Output of a DFT surrogate for real and hypothetical materials (not calculations)

At the ML-DFT-r2SCAN level, PbTa on an a-ZrO2 substrate, with 4.5 interfacial O atoms per nm² (remark: a learned potential made the glass) shows an unrelaxed work of separation of 2.20 J/m^2.
According to ML-DFT-r2SCAN, MgHf on amorphous HfO2 (remark: a learned potential made the glass) has an unrelaxed work of separation of 2.29 J/m^2.